Estimates, from a fitted model

# ML-estimated volume per atom [Å³]; ML-estimated Debye θ [K]
Cl2GeMn2 | 20.6 239
tetragonal K4Nb11Al2O19.97S0.03F (I4/mmm) | 12.90 467
Ca7Cl3H6Si | 18.84 425
AlInNi2 | 13.56 344
BGeMo3 | 13.25 447
Ag2PdScF7 (Imma) | 14.41 235
CaHSbZn | 20.0 294
Au4Ho3Sn4 | 22.9 225
Ba5Nd8Ni4O21 | 14.94 340
C5H9Ir2NaO12 | 10.92 282
Cl8CoH18Nb2P2Si6 | 15.57 238
Bi2F27Na6Ta3 | 14.18 254
LiNa7O4P5S2 | 19.07 323
Li2Cu7S4Cl4O14 | 13.92 297
Cl8Hg3La2Se2 | 27.6 160
C20N4Nb3O22P4 | 17.46 283
AuGe2In | 20.5 193
orthorhombic As4Tb2Zn7 (Pmn2_1) | 19.33 285
Cu2HLiO7Se2 | 11.97 341
Al3Fe2La | 17.39 403
HoAgTe2 | 29.1 179
triclinic EuO8RbW2 (P-1) | 14.20 306
BaGe7O24Yb6 | 13.26 410
AgTa3 | 17.80 232